# ML estimates for real and hypothetical materials

compound  theory  remark  result
I-4 ZnAl2Se4(100) on C2/c BiAsO4(010)  ML-r2SCAN+rVV10 with HSE06 band edges  -  valence offset (film less substrate) 1.72 eV
monolayer hafnium diselenide/yttrium(0001) interface  ML-r2SCAN+rVV10 with HSE06 band edges  this method failed a lab check  electron barrier 0.17 eV